Machine-learning estimates:

Li₂CsNiCl₆ [P1̄]
functional: ML-r2SCAN+U+rVV10
hole mass: 3.6 m_e

AgCd2AlS4 [I-42m]
functional: ML-r2SCAN, averaged at 300 K, over all directions
mean hole mass: 1.47 mₑ

C6H4Cl2HfN2 [P21/c]
functional: ML-r2SCAN+rVV10
hole mass: 3.6 m_e

TeAt6S [R3m]
functional: ML-r²SCAN
hole mass: 0.95 m_e